Approximate values from a learned model for real and hypothetical materials (not first-principles results)

bilayer of YAgAs2Se6
functional: ML-r2SCAN+rVV10
remark: this method failed a lab check
ideal work of separation: 0.274 J/m²

GdAu2(SeO4)4 (space group C2/m)
functional: ML-DFT (r2SCAN)
electron band mass: 3.5 m0

Ca2In5Bi intermetallic (space group Pbam), (110) surface
functional: ML-DFT (r2SCAN)
surface energy γ: 0.54 J/m²

non-crystalline As34Ge4Se62
functional: ML-DFT (r2SCAN)
remark: a learned potential made the glass
static k value: 10.5

strontium indium aluminum oxide Sr2InAlO5 (space group P63/mmc), migration of the strontium vacancy, ion charge: 2, path: the easiest
functional: ML-r2SCAN on a learned potential's paths
barrier height for migration: 1.46 eV

Pd(111) on Y2SiO5(001) (X2 oxyorthosilicate structure)
functional: ML-r2SCAN+rVV10 with HSE06 band edges
Schottky barrier height for electrons: 4.02 eV

VAu4 intermetallic (space group C2/c), migration of the gold vacancy, path: the easiest
functional: ML-HSE06 on a learned potential's paths
barrier height for migration: 0.51 eV

BaZnAsF (space group P4/nmm)
functional: ML-hybrid DFT (HSE06)
high-frequency dielectric constant: 6.75

Pmmn TaNi3(010)/Pna21 MgGeN2(010) interface, fit 3
functional: ML-r2SCAN+rVV10 with HSE06 band edges
remark: this method failed a lab check
Schottky barrier height for electrons: 1.69 eV

amorphous Y0.7Si0.3O1.3 on AlGaAs2
functional: ML-r2SCAN with hybrid band edges
remark: a learned potential made the glass; this method failed a lab check
CBO (Y0.7Si0.3O1.3 relative to AlGaAs2): 1.56 eV

strontium vanadium oxide Sr3VO5 (space group P4/nbm)
functional: ML-r2SCAN+U+rVV10
bulk modulus K: 96 GPa

ZrAgZn intermetallic (space group P4/nmm)
functional: ML-DFT (r2SCAN)
bulk modulus K: 106 GPa

strontium lanthanum indium oxide Sr4La3InO12 (space group Im-3m)
functional: ML-DFT (r2SCAN)
bulk modulus K: 101 GPa

thallium scandium fluoride TlSc2F7 (space group Cmmm)
functional: ML-DFT (r2SCAN)
mh: 3.3 m0

non-crystalline 39.6La2O3–56.1SiO2–4.3Al2O3 (mol%)
functional: ML-DFT (r2SCAN)
remark: a learned potential made the glass
E_form: -3.43 eV per atom

In2SnO5 (space group Cmcm), Cl on O's site
functional: ML-hybrid DFT (HSE06)
remark: further charges may be stable
(+/0) defect level above the top of the valence band: 2.89 eV